Surrogate-model predictions for possibly hypothetical materials.

PdIn2SiSe6 (No. 12) by ML-r2SCAN -> isotropic average of the lattice thermal conductivity tensor at 300 K without isotopic disorder (phonon Boltzmann equation, r2SCAN meta-GGA) 2.84 W/(m K)
Sb4La3 (No. 166) by ML-r2SCAN+rVV10 (remark: without LO-TO splitting) -> highest phonon wavenumber at q = 0 (without LO–TO splitting) 156 cm^-1
SNi5 (No. 191) by ML-r2SCAN, quasi-harmonic to first order -> r²SCAN orientation-averaged coefficient of linear thermal expansion at 300 K 12.9 ×10⁻⁶ K⁻¹
Cr2Ni6Rh (No. 12) by ML-r2SCAN -> ΔE_f 0.03 eV per atom
LaGa6Ni4Sn (No. 15) by ML-r2SCAN -> plasma energy ħω_p 3.75 eV
Li5SbS4 (No. 36), V(Li) by ML-r2SCAN with HSE06 band edges (remark: further charges may be stable) -> (0/-) thermodynamic transition level above the valence band edge 0.74 eV
Te in Pt at 400 K by ML-r2SCAN -> ΔG_seg at grain boundaries -0.81 eV
Pd dissolved in Al at 450 K by ML-r2SCAN -> ΔG_seg at grain boundaries -0.39 eV